Estimated by a model fitted to DFT

According to surrogate r2SCAN+rVV10, a film of Sr(001) on WSi-terminated W5Si3(110) (W5Si3 structure) (remark: this method has passed no lab check, and failed one on pairs that react) has an ideal work of separation of 1.94 J/m². At the surrogate r2SCAN+rVV10 level, a film of Au(111) on WO2(111) (tugarinovite structure) (remark: this method has passed no lab check, and failed one on pairs that react) shows an ideal work of separation of 1.34 J/m². At the surrogate r2SCAN+rVV10 level, the tetragonal MnIr(112)/orthorhombic PtGe2(010) interface shows an ideal work of separation of 3.13 J/m². At the surrogate r2SCAN+rVV10 level, P-6m2 TaN(10-10) on Fm-3m LaSe(100) shows an ideal work of separation of 1.98 J/m². According to surrogate r2SCAN+rVV10, the β-Mo2N(001)/orthorhombic Cu3Ge(001) interface has an ideal work of separation of 2.63 J/m². According to surrogate r2SCAN+rVV10, the α-MoGe2(001)/hexagonal Co(10-10) interface has an ideal work of separation of 3.48 J/m². According to surrogate r2SCAN+rVV10, the cubic ScN(100)/cubic RbCl(100) interface has an ideal work of separation of 0.36 J/m². At the surrogate r2SCAN+rVV10 level, the cubic TaN(100)/cubic ScPt3(110) interface shows an ideal work of separation of 3.52 J/m². According to surrogate r2SCAN+rVV10, the monoclinic Co2Al9(001)/cubic LaS(100) interface has an ideal work of separation of 1.55 J/m². According to surrogate r2SCAN+rVV10, Fm-3m Co2MnSi(110) on F-43m CdTe(110) (remark: this method failed a lab check: work of separation) has an ideal work of separation of 1.3 J/m². At the surrogate r2SCAN+rVV10 level, I4/mmm Na4OI2(001) on I41/a CaWO4(001) shows an ideal work of separation of 0.27 J/m². According to surrogate r2SCAN+rVV10, the cubic HfRu(110)/orthorhombic Ag3PS4(100) interface (remark: this method failed a lab check: work of separation) has an ideal work of separation of 2.24 J/m².